Machine-learning estimates, not calculations

Calculations on the first-neighbour pair formed by interstitial Li and S substituting for C in cubic diamond (C) with ML-estimated HSE06 yield a binding energy (positive if they attract) (between neutral defects) of 2.78 eV. Calculations on a vacant Hf site beside N on the O site in monoclinic HfO2 (P21/c) with estimated HSE06 (remark: shallow levels aren't counted) yield a ε(+1/-2) referenced to the valence band edge of 2.68 eV. With ML-predicted r2SCAN, we obtain for Co migration by the interstitial mechanism in ZnO (P63mc) (wurtzite, charge +1) a migration barrier of 0.75 eV. Calculations on I at a site normally held by As directly beside N on the As sublattice in zinc-blende BAs with surrogate HSE06 (remark: shallow levels aren't counted) yield a transition level above valence band (+2/+1) of 0.73 eV.